# Estimates from a network trained on simulations for materials that may not exist (not first-principles results)

Crystal  Symmetry  System  Method  Remark  Result
orthorhombic Nb3Zn4(001)  #71  -  ML-r2SCAN  -  γ_surf 1.97 J/m^2
crystalline HfAlN2 on top of a-Al2O3  -  -  ML-r2SCAN  a learned potential made the glass  unrelaxed Wad 2.59 J/m^2
high-temperature BaGeO3(001) on orthorhombic Sc2Te3(001)  -  -  ML-r2SCAN+rVV10 with HSE06 band edges  -  barrier height for holes going from BaGeO3 to Sc2Te3 -3.81 eV
Pd2Cu  P-3m1  (01-11) surface  ML-r2SCAN  -  workfunction 5.06 eV